# Surrogate-model predictions for possibly hypothetical materials (not simulated directly)

Crystal, Space group, Theory, Result
BiFe₃B₄O₁₂, #2, ML-r²SCAN+U, E_f -2.15 eV per atom
C₈H₇N₃OS, #14, ML-r²SCAN+rVV10, rigidity modulus 5.8 GPa